Estimates, from a fitted model

# ML-estimated energy of formation [eV atom⁻¹]; ML-estimated bulk modulus B [gigapascals]
As8Se7.857S0.243 = -0.13 16
GaNi5Ir6 = -0.10 260
Cu0.75Ni0.25Rh2S4 (Fd-3m) = -0.52 110
CeBr4 = -1.9 19
OBi = -1.0 72
TbAl1.1Zn1.9 = -0.49 78
Cs2Tl2Ag18Te10Se = -0.27 37
InSeBr = -0.8 20